Formula & Functional & Remark & Unrelaxed work of separation [J m⁻²] \\
\hline
largely disordered RuLu on amorphous Al2O3 with 4.5 O/nm² between them & ML-DFT-r2SCAN & a learned potential made the glass & 3.77 \\